# Machine-learning estimates for possibly hypothetical materials

a-(SnO₂)₀.₅₄₅(In₂O₃)₀.₂₁₂(WO₃)₀.₂₄₂ | ML-r2SCAN+rVV10 (remark: a learned potential made the glass) | Young's modulus: 100 GPa
amorphous Si72P22Ru6 | ML-DFT-r2SCAN (remark: a learned potential made the glass; the modulus is about 15% above a fully relaxed glass's) | Young's modulus: 99 GPa
a-(Al₂O₃)₀.₄₆(TiO₂)₀.₃₈(SiO₂)₀.₁₆₁ | ML-r2SCAN+rVV10 (remark: a learned potential made the glass) | Young's modulus: 137 GPa
amorphous P76Zr14B10 | ML-DFT-r2SCAN (remark: a learned potential made the glass; the modulus is about 15% above a fully relaxed glass's) | Young's modulus: 73 GPa
a-(Ta₂O₅)₀.₅₉₅(ZrO₂)₀.₃₄₇(Nb₂O₅)₀.₀₅₈ | ML-r2SCAN+rVV10 (remark: a learned potential made the glass) | Young's modulus: 97 GPa
amorphous Sb44Si23Se33 | ML-r2SCAN+rVV10 (remark: a learned potential made the glass) | Young's modulus: 27 GPa
amorphous Sb48S28Ta24 oxide | ML-r2SCAN+rVV10 (remark: a learned potential made the glass) | Young's modulus: 60 GPa
a-(In₂O₃)₀.₇₀₉(MgO)₀.₂₉₁ | ML-r2SCAN+rVV10 (remark: a learned potential made the glass) | Young's modulus: 112 GPa
a-B₆₆Si₃₄ (ρ = 1.993 g/cm³) | ML-r2SCAN+rVV10 (remark: a learned potential made the glass) | Young's modulus: 136 GPa
a-(B₂O₃)₀.₅₅₆(Na₂O)₀.₁₅₄(SiO₂)₀.₂₉₁ | ML-r2SCAN+rVV10 (remark: a learned potential made the glass) | Young's modulus: 37 GPa
amorphous Sb23Si21Ge29Te27 | ML-r2SCAN+rVV10 (remark: a learned potential made the glass) | Young's modulus: 40 GPa
a-(Al₂O₃)₀.₃₆₂(Y₂O₃)₀.₃₆₂(TeO₂)₀.₂₇₆ | ML-r2SCAN+rVV10 (remark: a learned potential made the glass) | Young's modulus: 105 GPa
a-In₁₉Te₂₅Se₅₆ (at.%) | ML-r2SCAN+rVV10 (remark: a learned potential made the glass) | Young's modulus: 23 GPa
amorphous Zn41Ga41Mg18 oxide | ML-r2SCAN+rVV10 (remark: a learned potential made the glass) | Young's modulus: 100 GPa
amorphous Si65Ca22P13 oxide | ML-r2SCAN+rVV10 (remark: a learned potential made the glass) | Young's modulus: 61 GPa
Cu₅₆In₄₄ metallic glass (at.%) | ML-DFT-r2SCAN (remark: a learned potential made the glass; the modulus is about 15% above a fully relaxed glass's) | Young's modulus: 63 GPa
a-Y₈Se₉₂ (at.%) | ML-r2SCAN+rVV10 (remark: a learned potential made the glass) | Young's modulus: 14 GPa
amorphous Ag49Te51 | ML-r2SCAN+rVV10 (remark: a learned potential made the glass) | Young's modulus: 34 GPa
amorphous B54Zr25Al21 oxide | ML-r2SCAN+rVV10 (remark: a learned potential made the glass) | Young's modulus: 83 GPa
Zr₆₀Ni₃₆Pd₄ metallic glass (at.%) | ML-DFT-r2SCAN (remark: a learned potential made the glass; the modulus is about 15% above a fully relaxed glass's) | Young's modulus: 77 GPa
a-(In₂O₃)₀.₂₀₅(WO₃)₀.₃₆₁(MgO)₀.₃₂₅(HfO₂)₀.₁₀₈ | ML-r2SCAN+rVV10 (remark: a learned potential made the glass) | Young's modulus: 84 GPa
a-(Al₂O₃)₀.₄₈₅(ZrO₂)₀.₄₆₂(In₂O₃)₀.₀₅₄ | ML-r2SCAN+rVV10 (remark: a learned potential made the glass) | Young's modulus: 146 GPa
amorphous Si47Ni35B18 | ML-DFT-r2SCAN (remark: a learned potential made the glass; the modulus is about 15% above a fully relaxed glass's) | Young's modulus: 136 GPa
amorphous Ge5In7Te82S6 | ML-r2SCAN+rVV10 (remark: a learned potential made the glass) | Young's modulus: 20 GPa